ML estimates for real and hypothetical materials (not first-principles results)

[ML-r2SCAN] zinc indium sulfide (20-1) surface (P21): IP = 6.42 eV
[ML-r2SCAN] magnesium nickel oxide (MgNiO2) (I-42d), (110)-oriented surface: IP = 4.71 eV
[ML-r2SCAN+rVV10] MgTiS2(SH)2 (100) surface (C2/m): IP = 5.74 eV
[ML-r2SCAN] magnesium sodium antimonide (MgNaSb) (F-43m), (110)-oriented surface: IP = 4.28 eV
[ML-r2SCAN] zinc copper platinum oxide (ZnCu3Pt4O12) (C2/m), (110)-oriented surface: IP = 6.00 eV
[ML-r2SCAN+U] radium lanthanum manganese oxide (RaLa2MnO5) (I4/mcm), (110)-oriented surface: IP = 3.03 eV
[ML-r2SCAN] PbSiTe2 (110) surface (P4/mmm): IP = 4.23 eV
[ML-r2SCAN+rVV10] vanadium molybdenum oxide (V2MoO8) (Pmmn), (001)-oriented surface: IP = 8.53 eV